{"formula": "CdBi2Se4 homobilayer", "xc": "ML-r2SCAN+rVV10", "remark": "this method failed a lab check", "interfacial work of separation [J/m^2]": 0.32}